Estimates from a network trained on simulations (not calculations):

crystal & space group & method & remark & result \\
\hline
Mg$_{2}$Al$_{10}$SnTeO$_{22}$ & P312, trigonal & ML-TASK & - & predicted bandgap 4.9 eV \\
interface of β-AlIn$_{0.25}$Ga$_{0.75}$O$_{3}$ with β-Al$_{0.5}$In$_{0.25}$Ga$_{1.25}$O$_{3}$, pseudomorphic on β-Al$_{0.75}$In$_{0.5}$Ga$_{0.75}$O$_{3}$(−201) & - & an ML model of a dielectric-dependent hybrid with spin–orbit coupling & this method failed a lab check & conduction-band edge of β-Al$_{0.5}$In$_{0.25}$Ga$_{1.25}$O$_{3}$ above that of β-AlIn$_{0.25}$Ga$_{0.75}$O$_{3}$ -0.3 eV \\
Tl2FeBr3F & Immm & ML-r2SCAN+U+rVV10 & - & predicted bandgap 2.4 eV \\
Pmmn Ag$_{3}$Sn(021)/F-43m BAs(110) interface & - & ML-r2SCAN+rVV10 & this method failed a lab check & ideal work of separation (W$_{sep}$) 1.1 J m-2 \\